formula & symmetry & system & functional & remark & result \\
\hline
amorphous Zn36Ga28Sb26Ta10 oxide & - & - & ML-r²SCAN & a learned potential made the glass & DC dielectric constant 14 \\
Mg6Ag5Sb & Immm & - & ML-r²SCAN & - & unscreened plasma frequency 5.5 eV \\
La6YScSe12 & Cc & - & ML-r²SCAN & - & average electron effective mass 1.9 m0 \\
Cs2Ag4Te3 & P21/c & - & ML-r2SCAN+D4 & - & modulus of rigidity 11 GPa \\
Be7In4Co7Ni28Au9 & P-1 & - & ML-r²SCAN & - & unscreened plasma frequency 3.5 eV \\
a-GaLaTeS (atomic ratio Ga:La:Te:S = 24:11:18:47) & - & - & ML-r2SCAN with HSE06's shift & a learned potential made the glass; this method failed a lab check & predicted optical band gap E_g from the Tauc plot 1.5 eV \\
MgSnO3 & Pm-3m & magnesium interstitial migration, ion charge: 2, path: the easiest & ML-HSE06 on a learned potential's paths & - & migration barrier 0.8 eV \\
amorphous Al2O3–crystalline W3TaC4 interface & - & - & ML-r²SCAN & a learned potential made the glass; this method failed a lab check & effective metal work function 4.0 eV \\
amorphous SiO2/HfO2 interface modified by an oxide layer of 75 at.% Na and 25 at.% Ga on a cation basis & - & - & ML-r²SCAN & a learned potential made the glass; this method failed a lab check; the HfO2 is largely crystalline & ΔV_T -1.21 V \\
Li(110) on V-ended V3Si(001) (A15 structure) & - & - & ML-r2SCAN+rVV10 & this method failed a lab check & work of separation W_sep 2.1 J m⁻² \\
Sr3Co7C2 & R-3m & - & ML-r²SCAN & - & unscreened plasma frequency 1.2 eV \\
C10H7BF2As2O2 & P-1 & - & ML-r2SCAN+rVV10 & - & hole mass 5 m0 \\